Properties predicted by machine learning for real and hypothetical materials.

- Pnnm FeAs2(001)/Fm-3m ZrO2(111) stack: ML-r²SCAN+rVV10 (remark: this method failed a lab check) work of separation W_sep 1.08 J m⁻²
- R-3 BaSnF6(10-10)/P63mc InN(0001)A stack: ML-r²SCAN+rVV10 (remark: this method failed a lab check) work of separation W_sep 1.15 J m⁻²
- Cmcm InI(111) on P-3m1 Mg3Sb2(0001): ML-r²SCAN+rVV10 (remark: this method failed a lab check) work of separation W_sep 0.66 J m⁻²
- I4mm Pb2ZrTiO6(100) [perovskite (110)]/P63/mmc V2AlC(0001) stack, lattice match 2: ML-r²SCAN+rVV10 (remark: this method failed a lab check) work of separation W_sep 3.37 J m⁻²
- Pm-3m SrTl(111)/C2/m TaSb2(001) stack, lattice match 4: ML-r²SCAN+rVV10 (remark: this method failed a lab check) work of separation W_sep 2.12 J m⁻²
- Fm-3m KI(100)/P21/m Y2S3(10-1) stack: ML-r²SCAN+rVV10 (remark: this method failed a lab check) work of separation W_sep 0.41 J m⁻²
- Fm-3m Pt(100) on Pmc21 AlGaN2(100) [wurtzite (11-20)]: ML-r²SCAN+rVV10 (remark: this method failed a lab check) work of separation W_sep 2.96 J m⁻²
- Fm-3m Xe(100)/Fm-3m Au(111) stack: ML-r²SCAN+rVV10 (remark: this method failed a lab check) work of separation W_sep 0.32 J m⁻²
- Fm-3m ZrB12(100)/Pbca HfO2(010) stack: ML-r²SCAN+rVV10 (remark: this method failed a lab check) work of separation W_sep 2.81 J m⁻²
- C2/m Nb6C5(110)/P3121 Se(10-10) stack: ML-r²SCAN+rVV10 (remark: this method failed a lab check) work of separation W_sep 3.46 J m⁻²
- Im-3m V(100)/P63/mmc Os(10-10) stack, lattice match 2: ML-r²SCAN+rVV10 (remark: this method failed a lab check) work of separation W_sep 6.23 J m⁻²
- Pa-3 PtP2(110) on Fd-3m ZnAl2S4(110): ML-r²SCAN+rVV10 (remark: this method failed a lab check) work of separation W_sep 0.88 J m⁻²
- Fd-3m ZnRh2O4(110) on Fm-3m RbH(100), fit 2: ML-r²SCAN+rVV10 (remark: this method failed a lab check) work of separation W_sep 1.51 J m⁻²
- P-3m1 BaMg2P2(0001)/P63/mmc MoTe2(0001) stack: ML-r²SCAN+rVV10 (remark: this method failed a lab check) work of separation W_sep 0.42 J m⁻²
- Fd-3m YRh2(100) on P63/mmc MoSe2(0001): ML-r²SCAN+rVV10 (remark: this method failed a lab check) work of separation W_sep 1.37 J m⁻²
- P6/mmm BaAg5(11-21) on P63/mmc WSe2(0001): ML-r²SCAN+rVV10 (remark: this method failed a lab check) work of separation W_sep 0.63 J m⁻²
- Immm Rb2PtS2(001) on Pbcn W2C(010): ML-r²SCAN+rVV10 (remark: this method failed a lab check) work of separation W_sep 0.80 J m⁻²
- Fm-3m Ar(110)/Pm-3m ScPt(110) stack: ML-r²SCAN+rVV10 (remark: this method failed a lab check) work of separation W_sep 0.23 J m⁻²
- Fm-3m K2SnCl6(110)/Pnma YF3(010) stack: ML-r²SCAN+rVV10 (remark: this method failed a lab check) work of separation W_sep 0.28 J m⁻²
- Fd-3m TiW(110) [bcc (110)]/Pnma Sr2Si(010) stack: ML-r²SCAN+rVV10 (remark: this method failed a lab check) work of separation W_sep 2.17 J m⁻²
- Pnnm FeAs2(010)/P4/mbm Nb3Si2(100) stack: ML-r²SCAN+rVV10 (remark: this method failed a lab check) work of separation W_sep 2.91 J m⁻²
- Pnma CuSbS2(100)/Fm-3m MgO(100) stack, lattice match 2: ML-r²SCAN+rVV10 (remark: this method failed a lab check) work of separation W_sep 0.42 J m⁻²
- Fm-3m LaSe(100)/Pnma SrGd2O4(001) stack: ML-r²SCAN+rVV10 (remark: this method failed a lab check) work of separation W_sep 0.94 J m⁻²
- P42/mnm CoF2(100)/I4/mmm Na2HgO2(001) stack: ML-r²SCAN+rVV10 (remark: this method failed a lab check) work of separation W_sep 0.30 J m⁻²